Properties predicted by machine learning (not calculations):

* Mg2RuSn in P63/mmc, no. 194: ML-r2SCAN total density of states (TDOS) at E_F 0.61 per eV per atom
* Ta5W4Pt in P4/mmm, no. 123: ML-r2SCAN universal anisotropy 0.137
* Ca9As14H2O45 in R-3, no. 148: ML-r2SCAN effective hole mass for density of states calculations 16.6 m_e
* Ba3Li2CaAl2S8 in P-1: ML-r²SCAN and r²SCAN+rVV10 ionic contribution to the dielectric constant 6.7
* Sc4MnAl4Si6Pd4 in P-3m1, no. 164: ML-r2SCAN root mean square (RMS) electron velocity on the Fermi surface 3.92 ×10⁵ m/s
* Rb2SnO2Te in Cmcm, no. 63: ML-r2SCAN CB1–CB2 separation 1.56 eV
* Ba2NiTeO6 in C2/m, no. 12: ML-HSE06 volumetric mass density 6.72 g/cm³
* TiZn2Si4 in I4/mmm, no. 139: ML-r2SCAN V/N 16.1 A^3/atom
* Ba2MnHfO6 in I4/m, no. 87: ML-r²SCAN+U electron mass m* in the basal (ab) plane 0.89 m_e
* HfZr2Al3 in P-3m1, no. 164: ML-r2SCAN Poisson's ratio 0.272
* CoRh6Al in P4/mmm, no. 123: ML-r2SCAN stiffness coefficient c44 152.1 GPa
* TiRe(111) on an As2Te3(100) substrate: ML-r²SCAN+rVV10 minimum interfacial distance 2.44 Å
* La3Ni7Ga2 in R-3m, no. 166: ML-r2SCAN stiffness coefficient c13 83 GPa
* Li4WO5 in I4/mmm, no. 139: ML-r2SCAN r2SCAN gap without SOC 2.95 eV
* MnNi3Zn4 in Immm, no. 71: ML-r2SCAN spin polarization at the Fermi level -10 %
* Nd6IrO12 in R-3, no. 148: ML-r²SCAN+U F_vib(50 K) 56.2 meV per atom